Estimated by a model fitted to DFT

When TaSb2 (001) on a Ta5Si3 (211) substrate is calculated with ML-predicted r2SCAN+rVV10, the work of separation is 3.6 J/m².